Estimated by a model fitted to DFT

ML-predicted r2SCAN+rVV10 predicts that P-3m1 Sm2O2S(01-11) on Fm-3m BaO(100) has an ideal work of separation (W$_{sep}$) of 0.88 J m-2.
ML-predicted r2SCAN+rVV10 gives I4/mmm Pt2Si(101) on I-42d CaGeN2(110) (remark: this method failed a lab check: work of separation) an ideal work of separation (W$_{sep}$) of 1.97 J m-2.
ML-predicted r2SCAN+rVV10 predicts that Hf$_2$Te(001) (C2/m) grown on Nb$_3$Sn(100) (Pm-3n) has an ideal work of separation (W$_{sep}$) of 1.91 J m-2.
ML-predicted r2SCAN+rVV10 gives P63/mmc Ti2AlC(0001) on P6/mmm SrPd5(10-10) an ideal work of separation (W$_{sep}$) of 4.95 J m-2.
ML-predicted r2SCAN+rVV10 predicts that CuInS$_2$(101) (I-42d) grown on KCuO$_2$(010) (Cmcm) has an ideal work of separation (W$_{sep}$) of 0.24 J m-2.
ML-predicted r2SCAN+rVV10 gives YMg(100) (Pm-3m) grown on TaN(10-11) (P-6m2) an ideal work of separation (W$_{sep}$) of 3.32 J m-2.
ML-predicted r2SCAN+rVV10 gives Nb$_3$Se$_4$(10-10) (P6$_3$/m) grown on YPt$_3$(110) (Pm-3m) an ideal work of separation (W$_{sep}$) of 2.31 J m-2.
ML-predicted r2SCAN+rVV10 gives Cr$_5$B$_3$(101) (I4/mcm) grown on KMgF$_3$(100) (Pm-3m) (remark: this method failed a lab check: work of separation) an ideal work of separation (W$_{sep}$) of 0.9 J m-2.
ML-predicted r2SCAN+rVV10 gives PdCoO$_2$(0001) (R-3m) grown on Li$_3$P(10-10) (P6$_3$/mmc) (remark: this method failed a lab check: work of separation) an ideal work of separation (W$_{sep}$) of 2.26 J m-2.
ML-predicted r2SCAN+rVV10 predicts that P42/mnm CoGa3(111) on P63/mmc MoSe2(0001) (remark: this method failed a lab check: work of separation) has an ideal work of separation (W$_{sep}$) of 0.63 J m-2.
ML-predicted r2SCAN+rVV10 gives Im-3m Nb(110) on Fm-3m Cs2PtCl6(110) (remark: this method failed a lab check: work of separation) an ideal work of separation (W$_{sep}$) of 2.09 J m-2.
ML-predicted r2SCAN+rVV10 gives CoSi$_2$(111) (Fm-3m) grown on PtSe$_2$(0001) (P-3m1) an ideal work of separation (W$_{sep}$) of 0.93 J m-2.
ML-predicted r2SCAN+rVV10 predicts that RuIn$_3$(101) (P4$_2$/mnm) grown on BaTiF$_6$(01-12) (R-3m) has an ideal work of separation (W$_{sep}$) of 0.58 J m-2.
ML-predicted r2SCAN+rVV10 predicts that ScNi$_2$(111) (Fd-3m) grown on Co(0001) (P6$_3$/mmc) has an ideal work of separation (W$_{sep}$) of 4.39 J m-2.
ML-predicted r2SCAN+rVV10 gives Nb(110) (Im-3m) grown on TbZn(100) (Pm-3m) an ideal work of separation (W$_{sep}$) of 3.31 J m-2.
ML-predicted r2SCAN+rVV10 predicts that LaCu$_2$(0001) (P6/mmm) grown on BaAgP(11-20) (P6$_3$/mmc) (remark: this method failed a lab check: work of separation) has an ideal work of separation (W$_{sep}$) of 1.89 J m-2.
ML-predicted r2SCAN+rVV10 predicts that CdSnAs$_2$(100) (I-42d) grown on BaNb$_2$O$_6$(001) (C222$_1$) has an ideal work of separation (W$_{sep}$) of 0.41 J m-2.
ML-predicted r2SCAN+rVV10 gives ThN(100) (Fm-3m) grown on ScPt$_3$(100) (Pm-3m) an ideal work of separation (W$_{sep}$) of 3.77 J m-2.
ML-predicted r2SCAN+rVV10 predicts that ZrGe(001) (Pnma) grown on TiAl(110) (P4/mmm) has an ideal work of separation (W$_{sep}$) of 2.76 J m-2.
ML-predicted r2SCAN+rVV10 predicts that R32 Ni3S2(10-11) on I41/amd Sn(101) has an ideal work of separation (W$_{sep}$) of 1.08 J m-2.
ML-predicted r2SCAN+rVV10 predicts that Bi$_3$Se$_4$(0001) (R-3m) grown on YRh$_2$(100) (Fd-3m) has an ideal work of separation (W$_{sep}$) of 2.69 J m-2.
ML-predicted r2SCAN+rVV10 gives Cu(110) (Fm-3m) grown on Sr$_2$SnS$_4$(100) (Ama2) (remark: this method failed a lab check: work of separation) an ideal work of separation (W$_{sep}$) of 1.02 J m-2.
ML-predicted r2SCAN+rVV10 predicts that CuAl$_2$(110) (I4/mcm) grown on Li(110) (Im-3m) has an ideal work of separation (W$_{sep}$) of 1.91 J m-2.
ML-predicted r2SCAN+rVV10 gives an Al$_3$Sc(111)/corundum-structured Al$_2$O$_3$(0001) stack (remark: this method failed a lab check: a work of adhesion's change between two substrates) a separation work of 1.15 J m-2.
ML-predicted r2SCAN+rVV10 predicts that P4/mmm BaNb4O6(001) on Pnma Pd3B(110) has an ideal work of separation (W$_{sep}$) of 1.55 J m-2.
ML-predicted r2SCAN+rVV10 gives FePt(101) (P4/mmm) grown on Ni$_2$Ge(100) (Pnma) an ideal work of separation (W$_{sep}$) of 2.96 J m-2.
ML-predicted r2SCAN+rVV10 predicts that TaSi$_2$(0001) (P6$_4$22) grown on La$_2$BiO$_2$(101) (I4/mmm) has an ideal work of separation (W$_{sep}$) of 1.72 J m-2.
ML-predicted r2SCAN+rVV10 gives SrRuO$_3$(100) (Pnma) grown on TiAl$_3$(001) (I4/mmm) an ideal work of separation (W$_{sep}$) of 2.95 J m-2.
ML-predicted r2SCAN+rVV10 gives NbAs(101) (I4$_1$md) grown on YSi$_2$(11-20) (P6/mmm) an ideal work of separation (W$_{sep}$) of 2 J m-2.
ML-predicted r2SCAN+rVV10 predicts that Ni$_3$Sn$_4$(001) (C2/m) grown on SrAu$_2$O$_4$(100) (I4$_1$/a) (remark: this method failed a lab check: work of separation) has an ideal work of separation (W$_{sep}$) of 2.46 J m-2.
ML-predicted r2SCAN+rVV10 gives CuAu(101) on ZrSiO4(100) (zircon structure) (remark: this method failed a lab check: a work of adhesion's change between two substrates) a separation work of 0.75 J m-2.
ML-predicted r2SCAN+rVV10 predicts that ScPt$_3$(111) (Pm-3m) grown on YCo$_5$(10-10) (P6/mmm) has an ideal work of separation (W$_{sep}$) of 3.62 J m-2.